crystal & symmetry & system & method & remark & result \\
\hline
InGaAs$_2$ covered by amorphous Al$_2$Si$_2$O$_7$ & - & - & ML-r²SCAN with hybrid band edges & a learned potential made the glass; this method failed a lab check & electron barrier 4.2 eV \\
Cd$_{0.4375}$Zn$_{0.5625}$S/Ga$_{0.8125}$Al$_{0.1875}$As heterojunction, pseudomorphic on GaAs(001) & - & - & ML-HSE06+SOC & this method failed a lab check & electron barrier from the first layer into the second 0.3 eV \\
rhombohedral Br8 Ca3 Na2 & R-3m & - & ML-HSE & - & static dielectric constant 5.8 \\
AgGaS2 & I-42d & Mg on Ga's site & ML-r²SCAN with HSE06 band edges & further charges may be stable & transition level above valence band (0/-1) 0.1 eV \\